Estimates from a network trained on simulations for real and hypothetical materials (not first-principles results):

Compound; Symmetry; Theory; Remark; Predicted band gap Eg [eV]
Fe7YAs8O32; I-42m; ML-HSE06; -; 3.60
W2Sc2K3O12; P1; ML-HSE06; -; 2.16
Hf7Ti7Si2O32; P21; ML-HSE06; -; 4.61
CaAl16Pt7O32; Cm; ML-GW (G0W0@r2SCAN); -; 2.19
Pb5Se4Cl2; C2/m; ML-HSE06; -; 1.32
InAgMg2S4; I-42m; ML-HSE06; -; 2.80
Tl2HgSiSe4; I-42m; ML-DD-RSH-CAM with spin-orbit coupling; -; 1.34
BeSrSi2Se6; Pbam; ML-HSE06; -; 2.97
MgCaNiO3; P3m1; ML-HSE06; -; 4.75
Y3SbO6; Cc; ML-HSE06; -; 3.56
Sn2ZnSiO5; P2_1; ML-HSE06; -; 2.80
PrK3I6; Pmm2; ML-HSE06; 4f levels left out; 4.02
Cs2VO(P2O7); Pnma; ML-HSE06; -; 4.33
Cr4Ru5Fe; P4/mmm; ML-HSE06; -; 0.00
GaAlO2; P6_3/mmc; ML-HSE06; -; 0.15
Ba2TiTa2WO12; P21; ML-HSE06; -; 4.40
Mn2MgS2O4; R-3; ML-GW (G0W0@r2SCAN); -; 2.37
Co2K3F7; Pm; ML-HSE06; -; 5.03
Cu2CdMgF16; P2/c; ML-HSE06; -; 1.79
MgLaRbTeO6; R3; ML-HSE06; -; 4.53
TiTl2VAgF12; C2/c; ML-HSE06; -; 2.55
Mn6KO3NH4; P2_1/c; ML-evGW0; -; 2.30
Ca3Mg4V5ZnO17; P21/m; ML-HSE06; -; 1.95
Mg3YbBaSbF13; P-1; ML-HSE06; -; 1.49
Na3Li9Bi4Cl24; P1; ML-HSE06; -; 4.56
Ca6N3H2; C2/m; ML-HSE06; -; 0.06
potassium bismuthate; R-3; ML-QSGW; -; 4.52
PtLa6Te5; C2/m; ML-HSE06; -; 0.00
Li2YAlSe4; Pmn21; ML-HSE06; -; 3.23
UPb2BaK2O9; P-3c1; ML-HSE06; -; 2.41
Mg3CTe; Pm-3m; ML-HSE06; -; 1.71
W2AgFeVZr2O14; P4_2nm; ML-DD-RSH-CAM with spin-orbit coupling; -; 2.82